K2ZrSi3O9 in P63/m, Nb on Zr's site, in the growth that favours it most
functional: ML-r2SCAN with HSE06 band edges
remark: further charges may be stable
formation energy for E_F in the middle of the band gap: -0.27 eV

AlB4O6N in F-43m, calculated at 300 K
functional: ML-DFT (r2SCAN)
isotope-pure lattice thermal conductivity (LTC): 51 W/(m K)

Na2NHSO3 in Pccn
functional: ML-hybrid DFT (HSE06)
predicted E_g: 6.67 eV

glassy Ti0.45Ge0.34Ta0.21O2.1
functional: ML-r2SCAN+rVV10
remark: a learned potential made the glass
Young's modulus of elasticity: 83 GPa

Bi10Te3Se2O25 in Amm2
functional: ML-DFT (r2SCAN)
m_h*: 4.2 m0

Ca6Cd2SnIr2O7 in Cmmm
functional: ML-r2SCAN+rVV10
predicted E_g: 0.06 eV

Ag2BaS2(0001) (P-3m1) on BaTiF6(11-20) (R-3m)
functional: ML-r2SCAN+rVV10
remark: this method failed a lab check
ideal work of separation (W_sep): 0.28 J/m^2

β-AlGaO3/β-Al1.5In0.25Ga0.25O3 heterojunction, coherently strained to (−201)-oriented β-Al0.25Ga1.75O3
functional: an ML model of a dielectric-dependent hybrid + spin-orbit coupling
remark: this method failed a lab check
conduction-band edge of β-Al1.5In0.25Ga0.25O3 above that of β-AlGaO3: 0.17 eV

(112) Cr5Si2 surface in I4/mmm
functional: ML-DFT (r2SCAN)
E_surf: 2.13 J/m^2

Ti2Ni5Cu5 in Pmmm
functional: ML-DFT (r2SCAN)
bulk modulus B: 185 GPa

NiGaF5 in P-1
functional: ML-DFT (r2SCAN)
predicted E_g: 3.06 eV

Ag3RhN4O4 in P1
functional: ML-hybrid DFT (HSE06)
predicted E_g: 2.25 eV